ML-hybrid DFT (HSE06) gives InZrSbO6 (P21/m) an estimated E_g^dir (with SOC) of 4.06 eV.
ML-DFT (r2SCAN) gives BaBiGaO4 (Cmcm) an estimated E_g^dir (with SOC) of 2.41 eV.
ML-hybrid DFT (HSE06) gives TiTa(VO4)3 (R3c) an estimated E_g^dir (with SOC) of 3.64 eV.
ML-hybrid DFT (HSE06) gives K5ScGe2 (R-3m) an estimated E_g^dir (with SOC) of 0.80 eV.
ML-hybrid DFT (HSE06) predicts that Y5Ti5Ag5Te8S12 (Cmmm) has an estimated E_g^dir (with SOC) of 0.54 eV.
ML-hybrid DFT (HSE06) gives Ag2Cl2Te3Se (R-3) an estimated E_g^dir (with SOC) of 1.51 eV.
ML-DFT (r2SCAN) gives CsAs(SO4)2 (R-3) an estimated E_g^dir (with SOC) of 4.49 eV.
ML-r²SCAN+rVV10 gives TlCaScCl6 (P-31c) an estimated E_g^dir (with SOC) of 3.64 eV.
ML-hybrid DFT (HSE06) gives HgAg2Se2Cl2 (C2/m) an estimated E_g^dir (with SOC) of 1.48 eV.
ML-GW (G0W0 from r²SCAN) gives Cu2MgHfSe3Te (Cm) an estimated E_g^dir (with SOC) of 1.80 eV.
ML-r²SCAN+rVV10 gives Rb4Zr3Te16 (C2/c) an estimated E_g^dir (with SOC) of 0.99 eV.
ML-hybrid DFT (HSE06) gives Cs3InSe3 (C2/m) an estimated E_g^dir (with SOC) of 2.98 eV.
ML-hybrid DFT (HSE06) gives Ca2SeI2 (R3m) an estimated E_g^dir (with SOC) of 4.28 eV.
ML-r²SCAN+rVV10 gives Rb2Y3ErAg2Te8 (C2) (remark: 4f levels left out) an estimated E_g^dir (with SOC) of 1.30 eV.
ML-hybrid DFT (HSE06) gives RbBiO2 (C2/c) an estimated E_g^dir (with SOC) of 3.03 eV.
ML-hybrid DFT (HSE06) predicts that Na2ZrSb2Se6 (C2/m) has an estimated E_g^dir (with SOC) of 1.52 eV.
ML-r²SCAN+rVV10 gives CsKThSb2 (Pnnm) an estimated E_g^dir (with SOC) of 0.98 eV.
ML-hybrid DFT (HSE06) predicts that AlTa(PO4)2(SO4) (Cc) has an estimated E_g^dir (with SOC) of 5.01 eV.
ML-r²SCAN+rVV10 predicts that K2SnF2Cl2 (I4/mmm) has an estimated E_g^dir (with SOC) of 2.69 eV.
ML-r²SCAN+rVV10 gives Hf(OH)Cl (C2/m) an estimated E_g^dir (with SOC) of 4.18 eV.
ML-r²SCAN+rVV10 gives K2Hf2S5 (C2/c) an estimated E_g^dir (with SOC) of 2.26 eV.
ML-r²SCAN+rVV10 predicts that InLi2LaI6 (R-3) has an estimated E_g^dir (with SOC) of 2.53 eV.
ML-DFT (r2SCAN) gives K2Sb(SeO4)F3 (P212121) an estimated E_g^dir (with SOC) of 4.79 eV.
ML-DFT (r2SCAN) predicts that Li3Sr3La5O12 (Pm) has an estimated E_g^dir (with SOC) of 3.44 eV.